These calculated values have been blurred a little, so none is exact

HfO2 (space group Pca2_1), substitutional titanium impurity at the hafnium site paired with a substitutional strontium impurity at the hafnium site by approximate hybrid DFT (HSE06) -> complex binding energy (Sr_Hf (q = -2) + Ti_Hf (q = 0) -> (Sr_Hf–Ti_Hf) (q = -2), > 0 is attractive) 0.22 eV
wurtzite AlN, substitutional yttrium impurity at the aluminum site paired with a substitutional yttrium impurity at the aluminum site by approximate hybrid DFT (HSE06) -> complex binding energy (Fermi energy at the valence band edge, > 0 is attractive) -0.45 eV